Estimates, from a fitted model

For each compound: ML-estimated band gap [eV]; ML-estimated formation enthalpy [eV/atom]; ML-estimated high-frequency relative permittivity; ML-estimated thermal conductivity [W/(m K)]; ML-estimated compression modulus [gigapascals]
In0.2Al1.8S3 (R-3c, #167), 3.5 -1.26 6.3 2.29 91
BeZn2Si2O7 (P-421m), 6.2 -2.73 2.8 4.54 140
K4ZnP2S8, 3.5 -1.08 3.8 1.00 20.6
lithium aluminum disulfide (Pna2_1, #33), 5.0 -1.51 4.0 10.2 50.0
Gd2HgTe4, 0.8 -1.19 10 0.78 41.6
Ge15Te12Ru2Se3S4, 0.68 -0.25 19 0.87 41.3
BaAl2S4, 5.0 -1.81 4.2 1.95 37.6
Sc0.9Hf0.1Cl3, 4.7 -2.38 3.2 1.94 17.1
Na4Zn(SiSe3)2, 2.9 -1.02 4.6 0.71 27.9
Mn2MoO5 (C2/m, #12), 2.8 -2.05 4.3 2.29 92
Li5Ga0.85Bi0.15S4, 3.1 -1.33 4.3 2.46 41.2
Na0.56Li0.44AsSe2, 1.6 -0.61 7.8 0.90 23.0
Na2HgS2, 2.5 -0.88 4.5 1.34 26.2
Ag2CuO2, 1.0 -0.41 7.2 2.20 95
Bi0.46Sb1.54Se2.9S0.1, 1.0 -0.26 16 0.61 33.9
ZnAl0.56Ga1.44O4, 5.0 -2.44 3.4 8.4 199